Estimates for ideal, clean interfaces

Formula	Theory	Remark	W_sep [J m⁻²]
SrTl (100) [Pm-3m] on top of GaGeTe (0001) [R-3m]	surrogate r2SCAN+rVV10	this method failed a lab check: work of separation	0.92
Fm-3m Co2MnAl(110) on P42/ncm AuBr(001)	surrogate r2SCAN+rVV10	this method failed a lab check: work of separation	0.82
CrO2 (100) [P4_2/mnm] on top of Ti3AlC (100) [Pm-3m]	surrogate r2SCAN+rVV10	-	3.91
V (100) [Im-3m] on top of CrB (111) [Cmcm]	surrogate r2SCAN+rVV10	-	4.75
Ag2O (110) [Pn-3m] on top of Ag2SO4 (011) [Fddd]	surrogate r2SCAN+rVV10	-	1.09
I4/m Nb4N5(100) on Fm-3m GeTe(100)	surrogate r2SCAN+rVV10	this method failed a lab check: work of separation	1.17
PtIn2 (111) [Fm-3m] on top of PrH2 (110) [Fm-3m]	surrogate r2SCAN+rVV10	-	1.47
I4/mcm V5Si3(101) on Pmmn Cu3Al(100)	surrogate r2SCAN+rVV10	-	3.38
Mo (110)/ZrO2-terminated BaZrO3 (001) interface	surrogate r2SCAN+rVV10	this method failed a lab check: a work of adhesion's change between two substrates	1.44
Fm-3m LaMg3(110) on Fd-3m YIr2(110)	surrogate r2SCAN+rVV10	-	3.41
LuIr2 (111) [Fd-3m] on top of Ag2GeO3 (010) [P2_12_12_1]	surrogate r2SCAN+rVV10	this method failed a lab check: work of separation	3.75
TaSi2 (10-11) [P6_422] on top of Cu (110) [Fm-3m]	surrogate r2SCAN+rVV10	-	3.32
C (100) [Fd-3m] on top of TaRuSb (110) [F-43m]	surrogate r2SCAN+rVV10	-	4.32
Ru (0001) [P6_3/mmc] on top of RbHoS2 (0001) [R-3m]	surrogate r2SCAN+rVV10	this method failed a lab check: work of separation	0.38
Rh(111) on N-ended Ta2N(11−21) (ε-Fe2N structure)	surrogate r2SCAN+rVV10	this method has passed no lab check, and failed one on pairs that react	3.52
Fm-3m DyH2(111) on I-42m Cu2CdSiTe4(103)	surrogate r2SCAN+rVV10	this method failed a lab check: work of separation	1.19
PdHg (101) [P4/mmm] on top of PbBr2 (100) [Pnma]	surrogate r2SCAN+rVV10	this method failed a lab check: work of separation	0.38
Se (10-10) [P3_121] on top of ZrS3 (001) [P2_1/m]	surrogate r2SCAN+rVV10	-	0.24
Im-3m Na(110) on Fd-3m Gd2Ti2O7(110)	surrogate r2SCAN+rVV10	this method failed a lab check: work of separation	0.9
Mo3Si (110) [Pm-3n] on top of Pd (110) [Fm-3m]	surrogate r2SCAN+rVV10	-	5.49
TmAu (100) [Pm-3m] on top of Sr2Si (001) [Pnma]	surrogate r2SCAN+rVV10	this method failed a lab check: work of separation	1.77
Nb5Se4 (100) [I4/m] on top of SnO2 (110) [P4_2/mnm]	surrogate r2SCAN+rVV10	this method failed a lab check: work of separation	0.53
ScB2 (10-11) [P6/mmm] on top of NiAl (110) [Pm-3m]	surrogate r2SCAN+rVV10	-	3.23
Pd (001)/OsB2 (110) interface	surrogate r2SCAN+rVV10	this method has passed no lab check, and failed one on pairs that react	4.09